1. RhTi8Ta2 (space group Pmc21, no. 26): ML-r2SCAN predicted E_gap 0.00 eV
2. I in Ni at 600 K: ML-r2SCAN ΔG_seg at grain boundaries -1.33 eV